# Estimates from a network trained on simulations for possibly hypothetical materials (not simulated directly)

ML-HSE06 run on (221)-oriented Ra3Sc(CO3)F7 surface (#63), from the bulk band edges finished: electron affinity = 0.46 eV
ML-r²SCAN run on Al2SeSO8F2 (C2/c) finished: vibrational free energy (298 K) = 71 meV/atom
ML-r2SCAN+rVV10 run on Cs3GdI4Br2 (#15) finished: distance to the next conduction band of its spin = 0.01 eV
ML-r²SCAN run on Y2PtAu3Ga4 (#115) finished: interband ε2 (1 eV) = 27.4